Rough figures, taken from calculations and perturbed at random.

Q: What is the approximate DFT-HSE06 transition level below conduction band (0/-1) for Zr vacancy in monoclinic ZrO2 (P21/c) (remark: the host may rearrange around v_Zr(0); the host may rearrange around v_Zr(-1); v_Zr can rearrange into a lower defect)? A: 3.1 eV.
The work of separation obtained with approximate r2SCAN+rVV10 for the Mo(110)/rock salt-structured KCl(110) interface (remark: this method failed a lab check: a work of adhesion's change between two substrates) is about 0.11 J/m².
System: C_i diffusion in monoclinic Al2 O3 (C2/m, θ-phase, 2- charge state); functional: approximate DFT-r2SCAN; migration barrier (along [0 1 0]): about 1.44 eV.
Within approximate r2SCAN (VASP, relaxed), the shift of the electron barrier for Se in a void of the film (site 3, with 1 Ti and 6 Si as neighbours) at a contact of amorphous Ti0.50Si0.50 on Si, wide sample 2 comes to about -0.07 eV.
Applied to P incorporated on the As sublattice at the Al0.5Ga0.5As-on-GaAs(001) interface (0.78 × 10¹⁴ atoms per square centimeter), approximate DFT-r2SCAN gives the segregation energy (from the interior of Al0.5Ga0.5As) as about -0.05 eV.
The predicted metastable transition level above valence band (-2/-3) for Ba on Hf's site next to Sn on Hf's site in monoclinic HfO2 (P21/c), using approximate DFT-r2SCAN, is 4.07 eV.
The short answer is that the approximate HSE06 + SOC electron barrier from the first layer into the second for the MgSe/In0.4375Al0.0625Ga0.5As interface (substrate: GaAs0.4375Sb0.5625(110)) (remark: this method failed a lab check: barrier for electrons) is about -0.8 eV.
For the lowest energy found relative to the nearest pair (charge -4, 4.56 Å apart) for Ge on Zr's site next to a vacancy of Zr in monoclinic ZrO2 (P21/c) (remark: Ge_Zr–v_Zr(-4) may not be converged), the approximate DFT-r2SCAN value is 0.43 eV.
Within approximate DFT-HSE06, the migration barrier (in all three dimensions) for the Se–vacancy pair moving on the Si sublattice in cubic C1 Si1 (F-43m, 3C, neutral charge state, unpaired electrons: 2) (remark: In r2SCAN the search met a form with two or more host atoms on other elements' sites, 1.6 eV under the path's top) comes to 4.7 eV.
The predicted electron barrier from the first layer into the second for the β-Ga0.75Al1.25O3/β-Ga1.25Al0.75O3 interface (substrate: β-Al1.25Ga0.75O3(010)), using approximate dielectric-dependent hybrid + SOC, is -0.72 eV.
Going by approximate r2SCAN with HSE06 band edges, the hole barrier for TaRu on GaSb(001) (remark: this method failed its lab check) should be 0.6 eV.
Next is the Be–C complex (Be_Al–C_N) in w-AlN (remark: Be_Al–C_N(+6) can rearrange into a lower defect; Be_Al–C_N(+6) may not be converged; Be_Al–C_N(+4) may not be converged), where approximate DFT-HSE06 puts the transition level above valence band (+6/+4) at 0.03 eV.
In the approximate DFT-r2SCAN description of the B–vacancy pair moving on the Si sublattice in cubic Si (Fd-3m, diamond-cubic, neutral charge state, unpaired electrons: 1), the migration barrier (in all three dimensions) is about 2.5 eV.
In this work, the segregation energy (from the interior of GaAs) for As- or P-site O at the In0.5Ga0.5P-on-GaAs(001) interface (1.56 × 10¹⁴ atoms per square centimeter) at the approximate DFT-r2SCAN level is -0.63 eV.
